Crystal  Space group  System  Method  Remark  Result
BiBAl$_2$S$_6$  C2/c  -  ML-r2SCAN and r2SCAN+rVV10  -  static dielectric constant κ 13.9
Cr$_2$MoSi  Ama2  -  ML-r²SCAN  -  modulus of rigidity (G) 146 GPa
AmKFr$_2$Cl$_6$  Fm$\bar{3}$m  -  ML-r2SCAN+rVV10  -  hole mass 11.3 m₀
RuIrO5  Cmcm  -  ML-r²SCAN  without LO-TO splitting  highest optical phonon frequency at Γ 782 1/cm
SnCr$_2$Rb$_2$Se$_6$  C2/m  (11$\bar{2}$) surface plane  ML-r2SCAN+rVV10  -  valence band maximum below the vacuum level 4.63 eV
Ga$_{23}$Ta$_3$Gd$_2$Si$_3$  P$\bar{3}$  (0001) surface plane  ML-r²SCAN  -  workfunction 4.20 eV
orthorhombic Rb$_2$S$_5$ (001)/tetragonal InGaAs$_2$ (001) [zincblende (100)], coincidence cell 3  -  -  ML-r2SCAN+rVV10 with HSE06 band edges  -  band offset VBM(film) − VBM(substrate) -1.36 eV
monoclinic neodymium nickel sulfide (Nd₅NiS₄)  C2/m  -  ML-r2SCAN+rVV10  -  bulk modulus 82 GPa
Th3As4  I-43d  -  ML-r²SCAN  -  electronic part of the relative permittivity (ε$_{el}$) 20.4
Sb3Ti on amorphous ZrO2 with 2 O/nm² between them  -  -  ML-r²SCAN  a learned potential made the glass; this method failed a lab check  effective work function 4.23 eV
crystalline Rh on amorphous Al2O3 with 2 O/nm² between them  -  -  ML-r²SCAN  a learned potential made the glass  unrelaxed W$_{ad}$ 1.43 J/m^2
Ca$_3$Mn–ZrO$_2$ interface  -  -  ML-r²SCAN  a learned potential made the glass  unrelaxed W$_{ad}$ 3.38 J/m^2
HgAu$_2$GeSe$_4$  I$\bar{4}$  (110) surface plane  ML-r²SCAN  -  ΔE_H* (r2SCAN) 0.18 eV
Ta$_3$Fe–SiO$_2$ interface  -  -  ML-r²SCAN  a learned potential made the glass; this method failed a lab check  effective work function 4.01 eV
BiCrGeO5  C2/c  -  ML-r2SCAN+U  -  hole mass 3.7 m₀
ScRh3 on Si(111)  -  -  ML-r²SCAN  -  interfacial energy σ -1.80 J/m^2
LuGeO3Cl  C2/m  (001) surface  ML-r²SCAN  -  valence band maximum below the vacuum level 8.03 eV
CdSrSb$_4$  C2  -  ML-r2SCAN+rVV10  -  estimated bandgap energy 0.31 eV
1L α-In$_2$Se$_3$ (tetrahedral In down)/HfSiS interface  -  -  ML-r2SCAN+rVV10 with HSE06 band edges  this method failed a lab check  electron Schottky barrier 0.68 eV
Ba$_3$As$_2$O$_8$  R$\bar{3}$m  Mo replacing As  ML-DD-RSH-CAM  further charges may be stable  E(0/-1) - E$_{VBM}$ 6.78 eV
CuGa$_4$Cd$_5$Li$_3$Te$_9$S$_4$  I$\bar{4}$2d  temperature: 300  ML-r²SCAN  -  average LTC at room temperature excluding isotope scattering, from r2SCAN Boltzmann transport calculations 2.54 W/m·K
P$_3$N$_3$Cl$_3$F$_3$  Cmc2$_1$  -  ML-r2SCAN+rVV10  -  bulk modulus 11.4 GPa
MnCaO$_3$  R$\bar{3}$m  (20$\bar{2}$5) surface plane  ML-r2SCAN+U  -  surface energy σ 1.40 J/m^2
Sn  I41/amd  dilute Se solute  ML-r²SCAN  -  heat of solution with respect to the pure elemental solute -0.20 eV
Ba8Mo8O23  I4/mmm  -  ML-r²SCAN  -  intraband plasma frequency 2.29 eV
CoCa$_2$O$_4$  P2$_1$/c  -  ML-HSE  -  electronic part of the relative permittivity (ε$_{el}$) 4.06
Sr6Ti4Nb6N17  Cm  -  ML-r²SCAN  -  intraband plasma frequency 2.60 eV
In$_2$CaGe$_2$  P$\bar{3}$m1  -  ML-r²SCAN  -  estimated bandgap energy 0.00 eV
AlCaSiO$_4$F  C2/c  F vacancy defect  ML-HSE  further charges may be stable  E(0/-1) - E$_{VBM}$ 5.15 eV
AgMoP  P$\bar{6}$2m  (11$\bar{2}$1) surface plane  an ML model of the study of adsorption in HSE06 (starting from r2SCAN's structures)  -  ΔE_H* (HSE06) -0.85 eV
BaBSiO$_4$F  C2/c  -  ML-r²SCAN  -  static dielectric constant κ 8.2
a-Si$_{0.93}$Ta$_{0.07}$O$_{0.338}$N$_{1.131}$  -  -  ML-r2SCAN+rVV10  a learned potential made the glass  E$_{form}$ -1.45 eV per atom